Pd(001) in contact with Mo$_{2}$N(001) by ML-r²SCAN+rVV10 (remark: this method failed a lab check) => work of interfacial separation per unit area 3.75 J/m^2
Cd(0001) in contact with WSi$_{2}$(101) by ML-r²SCAN+rVV10 (remark: this method failed a lab check) => work of interfacial separation per unit area 1.52 J/m^2